Estimates, from a fitted model

Columns: ML-estimated bulk modulus [gigapascals]; ML-estimated thermal conductivity κ [W/(m K)]
BeH8SeO8 is 21 1.2
Ba0.95Sr0.05Fe2As2 is 67 2.4
Ga2SrAl2O7 is 100 3.7
Fe2.7Co0.3BO5 is 160 4.0
Si7S8 is 24 8
Ti0.208Ca0.97Si1.5Ru0.312O5 is 120 2.8
EuAu3Si0.2976Al0.1824 is 100 11
K0.5Na1.5MgC2O6 is 62 2.4
MgZrTiO5 is 150 4.4
CuPdSe2 (R-3m, #166) is 68 3.3
Cd3AsF3 is 64 1.4
GdB0.64Rh3C0.36 (Pm-3m, #221) is 180 11
YAs0.9Sb0.1 is 79 3.6
CNb2O is 260 29
Ge2O5 is 80 14
AlLa0.9Nd0.1O3 (R-3c, #167) is 190 7.4